LaPtVO6 [P-31c] was studied in ML-DFT (r2SCAN), where its predicted band-gap deformation potential dE_g/d ln V equals -0.3 eV. trigonal CdMg4S5 [P3m1] was studied in ML-r²SCAN+rVV10 and r²SCAN, where its max. thickness-mode k² equals 5.7 %.